ML-r2SCAN+rVV10 gives bilayer CoC2N2S2 (remark: this method failed a lab check) a separation energy per unit area of 0.219 J m⁻².
ML-r2SCAN+rVV10 predicts that 2L-NaTi2O4(OH) (remark: this method failed a lab check) has a separation energy per unit area of 0.502 J m⁻².
ML-r2SCAN+rVV10 predicts that bilayer Sb4Te3Se3 (remark: this method failed a lab check) has a separation energy per unit area of 0.310 J m⁻².
ML-r2SCAN+rVV10 predicts that bilayer ZnGa2S4 (group 160) (remark: this method failed a lab check) has a separation energy per unit area of 0.383 J m⁻².
ML-r2SCAN+rVV10 predicts that 2L-SrLa2O4 (remark: this method failed a lab check) has a separation energy per unit area of 0.402 J m⁻².
ML-r2SCAN+rVV10 predicts that 2L-NiRuTe4 (remark: this method failed a lab check) has a separation energy per unit area of 0.661 J m⁻².
ML-r2SCAN+rVV10 predicts that bilayer Nb3IrS8 (remark: this method failed a lab check) has a separation energy per unit area of 0.354 J m⁻².
ML-r2SCAN+rVV10 predicts that 2L-NbRhTe4 (remark: this method failed a lab check) has a separation energy per unit area of 0.367 J m⁻².
ML-r2SCAN+rVV10 predicts that bilayer CoC2O2S2 (remark: this method failed a lab check) has a separation energy per unit area of 0.213 J m⁻².
ML-r2SCAN+rVV10 gives 2L-TaRuTe4 (remark: this method failed a lab check) a separation energy per unit area of 0.365 J m⁻².
ML-r2SCAN+rVV10 predicts that 2L-Fe2Te3 (remark: this method failed a lab check) has a separation energy per unit area of 0.374 J m⁻².
ML-r2SCAN+rVV10 gives 2L-Ta5P2Te4 (remark: this method failed a lab check) a separation energy per unit area of 0.384 J m⁻².
ML-r2SCAN+rVV10 predicts that 2L-Mn3Se4 (remark: this method failed a lab check) has a separation energy per unit area of 0.458 J m⁻².
ML-r2SCAN+rVV10 gives bilayer SbBr3 (remark: this method failed a lab check) a separation energy per unit area of 0.188 J m⁻².
ML-r2SCAN+rVV10 predicts that bilayer ThTe2 (remark: this method failed a lab check) has a separation energy per unit area of 0.255 J m⁻².
ML-r2SCAN+rVV10 gives 2L-Nb3Cl8 (remark: this method failed a lab check) a separation energy per unit area of 0.232 J m⁻².